Estimates, from a fitted model

Columns: ML-estimated bulk modulus [gigapascals]; ML-estimated volume per atom [Å³ per atom]
CsBr<sub>3</sub> (caesium tribromide) is 7.3, 38.1
Nb<sub>3</sub>Pd<sub>0.77</sub>Pt<sub>0.23</sub> is 218, 17.11
Mg3C [Pnma] is 65, 16.98
LuNa<sub>3</sub>F<sub>6</sub> is 47.4, 13.70
Rb<sub>2</sub>ZnI<sub>4</sub> (rubidium tetraiodozincate) is 10.2, 44.2
Nd6HfMn3Pd3O17 is 151, 12.80
BiTe4Au is 39.6, 30.3
IrNiHo<sub>4</sub> is 73, 23.5
tetragonal Fe<sub>2</sub>NbTaS<sub>8</sub> [No. 136] is 59, 18.60
Cu<sub>3</sub>Al<sub>4</sub>Ho<sub>2</sub>Pr<sub>3</sub> is 66, 21.8
Co<sub>0.96</sub>Pb<sub>0.04</sub>Se is 56, 17.12
DyAg3SF4 is 66, 15.63
TlCO₃ is 36.7, 14.63
orthorhombic NdAsRu<sub>2</sub>C [No. 63] is 154, 15.79
CuCo<sub>2</sub>P<sub>2</sub>O<sub>8</sub> is 82, 11.07
Mg<sub>0.97</sub>Be<sub>0.03</sub>Te is 40.4, 32.3
InGd<sub>3</sub> is 46.8, 29.3
F2 is 4.01, 15.15
Zr<sub>2</sub>LiO<sub>4</sub> is 136, 11.77
BaHoVSe2O7 is 58, 15.35
SnCd<sub>6</sub>Al<sub>4</sub>S<sub>14</sub> is 41.6, 23.6
Ta<sub>0.02</sub>W<sub>0.98</sub>B is 370, 10.24
cubic Ta<sub>0.9</sub>Br<sub>0.1</sub> [No. 229] is 176, 18.35
Cu<sub>3</sub>Mg<sub>2</sub>Rb<sub>6</sub>F<sub>16</sub> is 52, 14.55
CoLi<sub>3</sub>Sb<sub>2</sub>O<sub>8</sub> is 117, 10.26
monoclinic IrKNa<sub>3</sub>O<sub>4</sub> [No. 15] is 44.9, 14.86
Bi2Te1.75Se1.071S0.119 is 39.6, 31.7
Fe<sub>3</sub>CrSe<sub>5</sub> is 50.0, 18.24
Fe<sub>13.75</sub>Bi<sub>0.25</sub>O<sub>24</sub>S is 178, 10.67
BaH<sub>4</sub>SeO<sub>6</sub> is 30.6, 12.16
NiMnO<sub>2</sub> is 165, 9.95
Al<sub>2</sub>Zn<sub>3</sub>Si<sub>6</sub>O<sub>18</sub> is 145, 12.40